Rough figures, taken from calculations and perturbed at random

Formula	Space group	System	Method	Remark	Result
InGaAs2	P-4m2	interstitial Zr diffusion, ordered zinc-blende, charge +2	approximate HSE06	-	rate-limiting migration barrier (within the (0 0 1) plane) 0.78 eV
monoclinic ZrO2	P21/c	single Al atom replacing Zr in the first coordination shell of substitutional Si on the Zr site	approximate HSE06	-	neutral complex dissociation energy 1.04 eV
cubic Y2O3	-	Si_Y-V_O complex	approximate HSE06	-	+3/+2 level relative to the VBM 3.12 eV
LiTaO3	R3c	C in interstitial configuration, q = -2, rhombohedral	approximate r2SCAN	The lowest form's or the saddle's largest moves, in the smaller cell and then in HSE06, add up to over 0.8 Å, so HSE06's value is less sure	migration barrier (in all three dimensions) 1.2 eV
corundum (Al2O3)	-	Mg at a site normally held by Al directly beside Cu at an interstitial site	approximate HSE06	Mg_Al–Cu_i can rearrange into a lower defect	binding energy of the pair in charge state +1 0.96 eV
zinc-blende CdTe	F-43m	nearest-neighbor pair of As substituting for Te and substitutional Ag on the Cd sublattice	approximate HSE06	the host may rearrange around Ag_Cd–As_Te(0)	thermodynamic charge transition level (+2/0) from the valence band 0.19 eV
wurtzite AlN	-	complex of substitutional B on the Al site and the C_N substitutional defect at nearest-neighbour separation	approximate HSE06	-	binding energy (positive if they attract) (B_Al(0) + C_N(-1) → B_Al–C_N(-1)) 0.41 eV
InGaZnO4	P2/m	N_O substitution next to Sn on the Ga site, an ordered alloy	approximate HSE06	the host may rearrange around N_O–Sn_Ga(+3); N_O(+5) may not be converged	pair binding energy for a Fermi level at the valence band's top -3.52 eV
c-Si	-	B on Si's site next to interstitial Si	approximate HSE06	-	binding energy of the +1 complex 1.12 eV
SiGe	F-43m	Ga migration by the interstitial mechanism, ordered zinc-blende, charge +1	approximate r2SCAN	-	rate-limiting migration barrier (in all three dimensions) 1.25 eV
In2O3	Ia-3	H interstitial, q = +1, bixbyite	approximate r2SCAN	-	diffusion barrier (in all three dimensions) 0.34 eV
cubic diamond (C)	-	nearest-neighbor pair of a H_i interstitial and substitutional Sn on the C sublattice	approximate HSE06	-	binding energy associated with Sn_C(0) + H_i(+1) → Sn_C–H_i(+1) 1.31 eV